# ML estimates for real and hypothetical materials

formula & symmetry & functional & result \\
\hline
HfZr2In2Si3W & P-62m & ML-r2SCAN meta-GGA & 633 nm reflectance 51 % \\
CsGdCoTe$_{3}$ (cesium gadolinium cobalt telluride) & Cmcm, no. 63 & ML-r²SCAN+rVV10 shifted to the HSE06 gap & refractive-index anisotropy at 589 nm 0.7 \\